Learned estimates of DFT results for materials that may not exist.

According to ML-r2SCAN+rVV10, an As4 Si1 Te7(10-10) slab [P-3m1, #164] has a γ_surf of 0.4 J/m².

At the ML-r2SCAN+rVV10 level, PbAl2S4 [Cccm] shows an isotopically pure average lattice thermal conductivity at room temperature (r2SCAN, BTE) of 1.4 W/(m·K).

At the ML-r2SCAN meta-GGA level, an intermetallic Zr2AuAl3(01-12) slab [R-3m, #166] shows a WF of 3.9 eV.

According to ML-r2SCAN+rVV10 with HSE06 band edges, Os (0001)/YAlO3 (010) has a Schottky barrier Φ_n of 4.1 eV.

At the ML-r2SCAN meta-GGA level, In4TaAl3 [P4/mmm] shows a ħω_p of 5.3 eV.

At the ML-r2SCAN+rVV10 level, AgDyTe2 (silver dysprosium telluride) [Fd-3m, #227] shows a CBM effective mass of 0.4 m0.

At the ML-r2SCAN+rVV10 level, Y3TaMoAs3 [P1] shows a shear modulus of 61 GPa.

At the ML-r2SCAN+rVV10 with HSE06 band edges level, the Pd (100)/monolayer PdSe2 contact (remark: this method failed a lab check) shows a Schottky barrier Φ_n of 1.0 eV.